| Crystal | Symmetry | System | Functional | Deepest defect energy level (above the VBM or below the CBM, whichever is closer) [eV] |
|---|---|---|---|---|
| AgAl2AsSe2 | P212121 | Sb on Se's site | ML-r²SCAN+rVV10, against HSE06's band edges | 0.91 |
| zinc diphosphide | P2<sub>1</sub>/c | copper in an interstitial position | ML-r²SCAN, against HSE06's band edges | 0.299 |
| Cu<sub>2</sub>SiO<sub>3</sub> | Imm2 | cobalt in an interstitial position | ML-r²SCAN, against HSE06's band edges | 0.84 |
| MgZnSi<sub>2</sub>P<sub>4</sub> | I-4 | sodium atom occupying a magnesium lattice site | ML-r²SCAN, against HSE06's band edges | 0.403 |
| YCu<sub>2</sub>ScTeSe<sub>3</sub> | P6<sub>3</sub>mc | sodium in an interstitial position | ML-r²SCAN, against HSE06's band edges | 0.168 |
| zirconium silicate | I4<sub>1</sub>/amd | cobalt in an interstitial position | ML-r²SCAN, against HSE06's band edges | 2.68 |
| ordered ZnTe<sub>0.5</sub>Se<sub>0.5</sub> | P-4m2 | antimony atom occupying a tellurium lattice site | ML-r²SCAN+rVV10, against HSE06's band edges | 0.66 |
| ordered CdSe<sub>0.75</sub>S<sub>0.25</sub> | Pmn2<sub>1</sub> | boron in an interstitial position | ML-r²SCAN, against HSE06's band edges | 0.51 |
| ordered W<sub>0.5</sub>Mo<sub>0.5</sub>O<sub>3</sub> | Amm2 | beryllium atom occupying a molybdenum lattice site | ML-r²SCAN, against HSE06's band edges | 1.26 |
| MgZn<sub>2</sub>S<sub>3</sub> | Cc | gold in an interstitial position | ML-r²SCAN+rVV10, against HSE06's band edges | 0.80 |
| YAl<sub>7</sub>N<sub>8</sub> | Cm | nickel atom occupying an aluminum lattice site | ML-r²SCAN, against HSE06's band edges | 1.93 |
| NbSe<sub>2</sub>Cl<sub>2</sub> | P-1 | molybdenum atom occupying a niobium lattice site | ML-r²SCAN+rVV10, against HSE06's band edges | 0.70 |
| Ca3SnSi2O9 | Pc | interstitial C | ML-r²SCAN, against HSE06's band edges | 2.45 |
| K<sub>3</sub>Sc<sub>3</sub>AgHg<sub>3</sub>ZnAlSe<sub>5</sub>S<sub>7</sub> | P1 | phosphorus atom occupying a sulfur lattice site | ML-r²SCAN+rVV10, against HSE06's band edges | 0.65 |
| Pb<sub>3</sub>SrI<sub>8</sub> | P6<sub>3</sub>mc | thallium atom occupying a lead lattice site | ML-r²SCAN+rVV10, against HSE06's band edges | 1.02 |
| GaN | R3m | Sc on Ga's site | ML-r²SCAN, against HSE06's band edges | 0.362 |